# Surrogate-model predictions for possibly hypothetical materials

* monoclinic Mg3In4Ga2Ge3As12 (space group Cm, monoclinic), (110) slab: ML-r²SCAN+rVV10 valence band maximum below the vacuum level 5.18 eV
* LaIn3O6 (space group I41/a), (001) surface: ML-r²SCAN valence band maximum below the vacuum level 5.93 eV